Surrogate-model predictions

Calculations on Pm-3m HoRh(110) on Pm-3m BaSnO3(110) with ML-predicted r2SCAN+rVV10 (remark: this method failed a lab check: work of separation) yield a work of separation of 2.82 J m-2. Calculations on Pm-3n Nb3Sn(110) on Im-3m Na(111) with ML-predicted r2SCAN+rVV10 yield a work of separation of 1.23 J m-2. Calculations on B32 LiGa(110)/tetragonal KAgO(101) with ML-predicted r2SCAN+rVV10 (remark: this method failed a lab check: work of separation) yield a work of separation of 0.74 J m-2. Calculations on cubic CoGa(110)/tetragonal Zr3Te(110) with ML-predicted r2SCAN+rVV10 yield a work of separation of 3.84 J m-2. With ML-predicted r2SCAN+rVV10, we obtain for cuprite Cu2O(111)/orthorhombic AlGaN2(110) [wurtzite (10-10)] a work of separation of 2.41 J m-2. Calculations on tetragonal TiAl(001)/hexagonal SrPd5(10-10) with ML-predicted r2SCAN+rVV10 yield a work of separation of 4.85 J m-2. Calculations on tetragonal PdHg(110)/orthorhombic Ca2SnO4(010) with ML-predicted r2SCAN+rVV10 (remark: this method failed a lab check: work of separation) yield a work of separation of 0.96 J m-2. With ML-predicted r2SCAN+rVV10, we obtain for body-centered cubic K(110)/orthorhombic Rh2O3(100) (remark: this method failed a lab check: work of separation) a work of separation of 1.17 J m-2. Calculations on Pm-3m Ni3Si(111) on Cmcm NbB(001) with ML-predicted r2SCAN+rVV10 yield a work of separation of 4.4 J m-2. Calculations on hexagonal Mg(0001)/bct In(001) with ML-predicted r2SCAN+rVV10 yield a work of separation of 1.13 J m-2. With ML-predicted r2SCAN+rVV10, we obtain for I4/mcm W5Si3(101) on Cmcm NbB(010) a work of separation of 4.71 J m-2. With ML-predicted r2SCAN+rVV10, we obtain for Fm-3m LaMg3(110) on Im-3m Nb(110) a work of separation of 2.55 J m-2. With ML-predicted r2SCAN+rVV10, we obtain for the Tl(0001)/Mo5Si3(101) interface (remark: this method has passed no lab check, and failed one on pairs that react) a work of separation of 1.74 J m-2. With ML-predicted r2SCAN+rVV10, we obtain for tetragonal Mn2Au(001)/monoclinic MoO2(10-1) a work of separation of 2.38 J m-2. With ML-predicted r2SCAN+rVV10, we obtain for monoclinic CoGe(100)/NiAs-type RhTe(10-11) a work of separation of 2.18 J m-2. With ML-predicted r2SCAN+rVV10, we obtain for hexagonal Cr2AlC(0001)/orthorhombic CuSe2(010) a work of separation of 2.93 J m-2. Calculations on cubic ScPt3(110)/orthorhombic Bi2S3(100) with ML-predicted r2SCAN+rVV10 (remark: this method failed a lab check: work of separation) yield a work of separation of 1.62 J m-2. With ML-predicted r2SCAN+rVV10, we obtain for MgCu2-type NdPt2(100)/GdFeO3-type SrRuO3(010) a work of separation of 4.68 J m-2. With ML-predicted r2SCAN+rVV10, we obtain for cubic LuRh2(110)/orthorhombic CaCl2(110) (remark: this method failed a lab check: work of separation) a work of separation of 0.78 J m-2. With ML-predicted r2SCAN+rVV10, we obtain for the Y(0001)/Ta2C(01−12) interface (remark: this method has passed no lab check, and failed one on pairs that react) a work of separation of 3.31 J m-2. Calculations on Fm-3m Cu(110) on Cmcm Ta3N5(023) with ML-predicted r2SCAN+rVV10 (remark: this method failed a lab check: work of separation) yield a work of separation of 1.74 J m-2. Calculations on tetragonal TiSb2(110)/orthorhombic AuSn4(010) with ML-predicted r2SCAN+rVV10 yield a work of separation of 0.99 J m-2. With ML-predicted r2SCAN+rVV10, we obtain for rhombohedral Zr3O(10-11)/MAX-phase Ti2GaN(0001) a work of separation of 3.22 J m-2. Calculations on B1 ErAs(100)/cubic GaN(100) with ML-predicted r2SCAN+rVV10 (remark: this method failed a lab check: work of separation) yield a work of separation of 2.35 J m-2.